# Neural-network predictions

Within ML-DFT-r2SCAN, a PdCu₃ contact on BeTe (001) is found to have an interface energy of 0.9 J/m².

Within ML-DFT-r2SCAN, a MoN contact on Ga₂AsSb (001) is found to have an interface energy of -2.4 J/m².

Within ML-DFT-r2SCAN, CuAl2 on Si(111) is found to have an interface energy of 0.9 J/m².

Within ML-DFT-r2SCAN, a Ta₅Si₃ contact on GaAs (100) is found to have an interface energy of 1.4 J/m².

Ti5Si3 on Ga2AsSb(110) was studied in ML-DFT-r2SCAN, where its interface energy equals 0.8 J/m².

a MnIr₃ contact on diamond (111) was studied in ML-DFT-r2SCAN, where its interface energy equals 3.9 J/m².

a Zr₃Ir contact on β-Ga₂O₃ (010) was studied in ML-DFT-r2SCAN, where its interface energy equals -2.6 J/m².

a ScGa₃ contact on c-BN (001) was studied in ML-DFT-r2SCAN, where its interface energy equals 3.0 J/m².

CoSn2 on ZnS(110) was studied in ML-DFT-r2SCAN, where its interface energy equals 0.7 J/m².

a Nb₃Ga₂ contact on CdTe (001) was studied in ML-DFT-r2SCAN, where its interface energy equals 0.9 J/m².

Within ML-DFT-r2SCAN, a VSi₂ contact on AlP (110) is found to have an interface energy of 1.8 J/m².

Within ML-DFT-r2SCAN, V3Sb on β-Ga2O3(100) is found to have an interface energy of 0.2 J/m².

Within ML-DFT-r2SCAN, a NiP₃ contact on Si (111), with interfacial Al is found to have an interface energy of 0.4 J/m².

Within ML-DFT-r2SCAN, a Ni₂In contact on AlSb (001) is found to have an interface energy of 0.1 J/m².

Within ML-DFT-r2SCAN, a HfOs contact on Ga₂AsP (001) is found to have an interface energy of 1.0 J/m².

Pt2Sn3 on ZnS(001) was studied in ML-DFT-r2SCAN, where its interface energy equals 1.0 J/m².